Estimates, from a fitted model

# ML-estimated maximum zone-centre phonon frequency [cm⁻¹]
Cu3In5Er3Y2S9 = 307
NdScPd3S6 = 384
KV2H5O8 = 2629
BeTa2Sr3O9 = 921
PbBi2I2O9 = 733
NaAg3Ir2O6 = 668
GdNi2Ge = 247
Sr2H8FeO7 = 3498
GaSe2Br = 299
Pb3ZrCs14O12 = 516
selenium(II) iodide (Aea2, No. 41) = 227
MnBaH9 = 2015
Tl2O2 = 445
Cs2SrSe2O8 = 905
CdLiAs = 261
Ga2BeC2 = 810
CoTlO3 = 635
Nd0.87Gd0.13AlO3 = 768
ErHBr2 = 957
SrBa8C6N12 = 1746
Tb4Ge2S3O7 = 705
CdMn2S4 (Fd-3m, No. 227) = 350
Ge0.9966Te0.99S0.01 = 147
SmS4 = 467